ML-r2SCAN+rVV10 gives amorphous Al–Ti–O (24.3 at.% Al, 13.1 at.% Ti and 62.6 at.% O) (remark: a learned potential made the glass) a ρ of 3.49 g/cc.
ML-r2SCAN+rVV10 predicts that amorphous Ni52Mg27P21 oxide (remark: a learned potential made the glass) has a ρ of 3.96 g/cc.